Estimates, from a fitted model

Short answer: ML-estimated incompressibility of SrCdS2 is 58 GPa.